These calculated values have been blurred a little, so none is exact.

The approximate HSE06 transition level above valence band (0/-1) for a hafnium–nitrogen defect pair (Hf_Ge–N_O) in alpha-quartz GeO2 is about 3.61 eV.
The approximate HSE06 value of the transition level above valence band (-3/-4) for a carbon–tungsten defect pair (C_O–W_Hf) in m-HfO2 (remark: some electrons of C_O–W_Hf(-4) may be the host's own; C_O–W_Hf can rearrange into a lower defect) is 5.70 eV.
We report the approximate PBE0 transition level above valence band (+1/0) for Al on Si's site next to F on O's site in HfSiO4 (I41/amd) as 0.93 eV.
Result for N on O's site next to Sb on Sn's site in rutile SnO2 (P42/mnm) (remark: N_O–Sb_Sn(+6) may not be converged; the host may rearrange around N_O–Sb_Sn(+6)), approximate PBE0 level, transition level above valence band (+6/+1): 1.5 eV.
At the approximate PBE0 level, the transition level above valence band (+3/+1) for a chlorine–sulfur defect pair (Cl_O–S_O) in beta-Ga2O3 is about 1.51 eV.
Approximate HSE06 predicts the transition level above valence band (+1/0) for a gallium–germanium defect pair (Ga_Si–Ge_Si) in 4H-SiC (P63mc, #186) (remark: Ga_Si–Ge_Si(+1) may not be converged; at or just beyond a band edge in HSE06) to be about -0.14 eV.
Estimated transition level above valence band (+2/0) for Y on Ca's site next to Y on Ca's site in CaF2 (Fm-3m) (remark: the host may rearrange around Y_Ca–Y_Ca(0)) (approximate PBE0): about 8.9 eV.
If you need the transition level above valence band (+3/+2) for C on O's site next to F on O's site in α-Al2O3 (R-3c), approximate PBE0 gives 2.4 eV.
When a phosphorus–oxygen defect pair (P_Si–O_i) in alpha-quartz SiO2 (P3221, #154) is treated with approximate PBE0, the transition level above valence band (0/-1) is 3.43 eV.
In the approximate PBE0 description of a gallium–hydrogen defect pair (Ga_Si–H_i) in α-quartz SiO2 (P3221, #154), the transition level above valence band (0/-2) is 7.3 eV.
We report the approximate HSE06 transition level above valence band (-1/-2) for Lu on Hf's site next to Ta on Hf's site in monoclinic HfO2 (P21/c) as 5.56 eV.
